Estimated by a model fitted to DFT

hexagonal GaN, (Zn$_\text{Ga}$ + Cr$_\text{i}$) complex | surrogate HSE | binding energy E$_{b}$ for E$_{F}$ at the CBM (energy cost of separating the pair): 0.57 eV
α-Al$_{2}$O$_{3}$, (Li$_\text{Al}$ + Fe$_\text{i}$) complex | ML-HSE (remark: shallow levels aren't counted) | acceptor ionization energy (0/-): 4.26 eV
4H-CSi, (Ge$_\text{Si}$ + H$_\text{i}$) complex | ML-predicted HSE | binding energy E$_{b}$ for E$_{F}$ at the VBM (energy cost of separating the pair): 0.14 eV
cubic AsGa, (Fe$_\text{Ga}$ + N$_\text{i}$) complex | ML-estimated HSE | binding energy E$_{b}$ for (Fe$_\text{Ga}$–N$_\text{i}$)′′ from Fe$_\text{Ga}$′ + N$_\text{i}$′ (energy cost of separating the pair): -0.02 eV
low quartz (O$_{2}$Si), (K$_\text{Si}$ + H$_\text{i}$) complex | surrogate HSE | binding energy E$_{b}$ for (K$_\text{Si}$–H$_\text{i}$)$^{•}$ from K$_\text{Si}^{×}$ + H$_\text{i}^{•}$ (energy cost of separating the pair): 2.37 eV
wurtzite BeO, (Nb$_\text{Be}$ + V$_\text{O}$) complex | estimated HSE (remark: shallow levels aren't counted) | (2-/3-) thermodynamic transition level above the valence band edge: 8.27 eV
HfO$_{2}$ (Pca2$_{1}$), (F$_\text{O}$ + Na$_\text{i}$) complex | ML-predicted HSE | binding energy E$_{b}$ for (F$_\text{O}$–Na$_\text{i}$)$^{••}$ from F$_\text{O}^{•}$ + Na$_\text{i}^{•}$ (energy cost of separating the pair): -0.14 eV
CaF$_{2}$ (Fm-3m), (Cl$_\text{F}$ + Na$_\text{i}$) complex | ML-predicted HSE | binding energy E$_{b}$ for (Cl$_\text{F}$–Na$_\text{i}$)$^{•}$ from Cl$_\text{F}^{×}$ + Na$_\text{i}^{•}$ (energy cost of separating the pair): 0.27 eV